Machine-learning estimates, not calculations

ZnTe, interstitial La with charge +3, zinc-blende by ML-HSE06 -> rate-limiting migration barrier 1.31 eV